At the ML-r2SCAN level, the (010) surface of MnAl7Ge4W3 in Pnma shows an adsorption energy of O by r2SCAN of -1.52 eV.

At the ML model of the study of adsorption in HSE06+D4 (starting from r2SCAN's structures) level, tetragonal SiSnC₂O₈(110) surface in P4₂/mnm shows an adsorption energy of NH3 by HSE06+D4 of -1.75 eV.

According to an ML model of the study of adsorption in HSE06 (starting from r2SCAN's structures), orthorhombic Mg₃SbP(110) surface in Ibca has an adsorption energy of CO by HSE06 of -0.26 eV.

At the ML-RPBE level, hexagonal Au₃NiYLi(101̄0) surface in P6₃mc shows an adsorption energy of CO by RPBE of -1.09 eV.

At the ML model of the study of adsorption in HSE06 (starting from r2SCAN's structures) level, the (001) surface of CrS2 in P42/mnm shows an adsorption energy of H2O by HSE06 of -0.41 eV.

At the ML-RPBE level, the (110) surface of TiNi15Al4 in P4/mmm shows an adsorption energy of CO by RPBE of -1.83 eV.

At the ML model of the study of adsorption in HSE06+D4 (starting from r2SCAN's structures) level, orthorhombic Zn₂Y(001) surface in Imma shows an adsorption energy of H by HSE06+D4 of -0.72 eV.

According to ML-RPBE, triclinic V₃Hf₂Si₃As₂S₁₅(011) surface in P1̄ has an adsorption energy of H by RPBE of 0.01 eV.

At the ML-r2SCAN level, hexagonal AlMg₅(202̄1) surface in P6̄2m shows an adsorption energy of H by r2SCAN of -0.26 eV.

According to ML-RPBE, hexagonal Pt₂CoLa₆(112̄0) surface in P6̄2m has an adsorption energy of H by RPBE of -0.70 eV.

At the ML-RPBE level, the (110) surface of Mg2ZnSiAg2Te5Se2 in P-1 shows an adsorption energy of H by RPBE of 0.61 eV.

At the ML model of the study of adsorption in HSE06+D4 (starting from r2SCAN's structures) level, the (100) surface of Li2InAlS4 in I-4 shows an adsorption energy of NH3 by HSE06+D4 of -1.38 eV.

At the ML model of the study of adsorption in HSE06+D4 (starting from r2SCAN's structures) level, the (110) surface of NaSc7TiSi9 in Cmcm shows an adsorption energy of C by HSE06+D4 of 2.00 eV.

At the ML-RPBE level, cubic Fe₅Al₂Sc₈Te₁₀(110) surface in Pm3̄ shows an adsorption energy of H by RPBE of -0.65 eV.

At the ML model of the study of adsorption in HSE06 (starting from r2SCAN's structures) level, the (10-11) surface of Ta2Al3C4 in P63/mmc shows an adsorption energy of H by HSE06 of -1.15 eV.

According to an ML model of the study of adsorption in HSE06+D4 (starting from r2SCAN's structures), tetragonal SnHf₇O₁₆(116) surface in I4̄m2 has an adsorption energy of CO by HSE06+D4 of -0.92 eV.

According to ML-RPBE, the (10-11) surface of LaAs in P63/mmc has an adsorption energy of C by RPBE of 3.42 eV.

At the ML-r2SCAN level, the (001) surface of CsK2TlBr4 in P2/m shows an adsorption energy of OH by r2SCAN of 1.54 eV.

At the ML-r2SCAN level, orthorhombic Cu₂RhCa₂(112) surface in Immm shows an adsorption energy of CO by r2SCAN of -2.18 eV.

At the ML-r2SCAN level, monoclinic Bi₂SnPd₉(201̄) surface in C2/m shows an adsorption energy of O by r2SCAN of 1.51 eV.

At the ML-r2SCAN level, orthorhombic AuNi₂Ba(012) surface in Pmmn shows an adsorption energy of H by r2SCAN of -0.68 eV.

At the ML model of the study of adsorption in HSE06+D4 (starting from r2SCAN's structures) level, monoclinic CaB₆O₁₀(100) surface in P2₁/c shows an adsorption energy of F by HSE06+D4 of 1.57 eV.

According to ML-RPBE, the (110) surface of LaPd6ThSe4Te4 in I4/mmm has an adsorption energy of O by RPBE of 0.24 eV.

At the ML model of the study of adsorption in HSE06 (starting from r2SCAN's structures) level, monoclinic Dy₂OS₂(001) surface in P2₁/c shows an adsorption energy of O by HSE06 of 1.58 eV.

According to ML-RPBE, rhombohedral Ir₂Bi₃Se₂(0001) surface in R3̄m has an adsorption energy of O by RPBE of 1.30 eV.

At the ML-RPBE level, the (100) surface of Sr2Au in C2/m shows an adsorption energy of O by RPBE of -2.17 eV.

According to ML-r2SCAN, the (001) surface of YB2C in P42/mbc has an adsorption energy of NH3 by r2SCAN of -1.46 eV.

At the ML-r2SCAN level, the (112) surface of Ta2VN4 in I-4m2 shows an adsorption energy of H by r2SCAN of -0.82 eV.

At the ML-r2SCAN level, the (111) surface of TaW3B4 in Pmm2 shows an adsorption energy of N2 by r2SCAN of -1.27 eV.

According to ML-RPBE, tetragonal RuThSi₃(110) surface in I4mm has an adsorption energy of C by RPBE of 2.18 eV.

At the ML model of the study of adsorption in HSE06 (starting from r2SCAN's structures) level, the (110) surface of ZrRuP2 in Pbcm shows an adsorption energy of O by HSE06 of -0.95 eV.

According to ML-RPBE, the (031) surface of Hf2TiGeO8 in Amm2 has an adsorption energy of Cl by RPBE of 0.42 eV.